Estimates for ideal, clean interfaces

| Formula | Theory | Work of separation per unit area [J/m2] |
|---|---|---|
| NbB(010) [Cmcm] on top of LaMg(100) [Pm-3m] | ML-predicted r2SCAN+rVV10 | 2.72 |